Values estimated by a neural network for materials that may not exist:

1. orthorhombic EuLa3O8Sn2 (space group Amm2, orthorhombic): ML-r2SCAN+U shifted to the HSE06 gap RI at 589 nm (along c) 2.1
2. Co2ScSi (space group Fm-3m): ML-DFT-r2SCAN C11 277 GPa
3. tetragonal InTi3Zn2 (space group P4/mmm, tetragonal): ML-DFT-r2SCAN DOS at EF 0.44 per eV per atom
4. rhombohedral CaNi4O8 (space group R-3m, rhombohedral): ML-r2SCAN+U and HSE06 absolute infrared intensity of the most intense band 3563 km/mol
5. trigonal O8RbTe2Y (space group P-3, trigonal): ML-r2SCAN shifted to the HSE06 gap photon energy hν at the 10 per micron onset of direct absorption 5.6 eV
6. monoclinic As5MgTi3Y3 (space group C2/m, monoclinic): ML-r2SCAN+rVV10 cohesive energy 5.0 eV/atom
7. cubic Pd3S9Y2 (space group I213, cubic): ML-DFT-r2SCAN conduction-band Fröhlich electron–phonon coupling constant 0.6
8. tetragonal Ag2Au4SrTiV (space group P-4m2, tetragonal): ML-DFT-r2SCAN imaginary part of the interband dielectric function at 1 eV 36